Estimated by a model fitted to DFT

At the ML-estimated r2SCAN+rVV10 level, P6/mmm ThNi2(10-11)/Fm-3m Mg2Sn(110) (remark: this method failed a lab check: work of separation) shows an ideal work of separation of 1.78 J/m².
At the ML-estimated r2SCAN+rVV10 level, P4/mbm Ta3B2(111)/P-3m1 PtTe2(0001) shows an ideal work of separation of 2.13 J/m².
At the ML-estimated r2SCAN+rVV10 level, R-3 CaSnO3(10-14)/Pnma NdRhO3(100) shows an ideal work of separation of 2.34 J/m².
According to ML-estimated r2SCAN+rVV10, I4/mmm TiAl3(101)/Fm-3m ScSe(100) has an ideal work of separation of 1.4 J/m².
At the ML-estimated r2SCAN+rVV10 level, P4/mmm CoPt(101)/Pnma BeAl2O4(100) (remark: this method failed a lab check: work of separation) shows an ideal work of separation of 1.96 J/m².
According to ML-estimated r2SCAN+rVV10, P63/mmc Ti3AlC2(0001) on Im-3m Li(111) has an ideal work of separation of 1.85 J/m².
According to ML-estimated r2SCAN+rVV10, Pnma ZrGe(010)/P4/mmm TaRu(101) has an ideal work of separation of 3.54 J/m².
According to ML-estimated r2SCAN+rVV10, Pm-3m VRh3(111)/Pnma GeS(100) (remark: this method failed a lab check: work of separation) has an ideal work of separation of 1.84 J/m².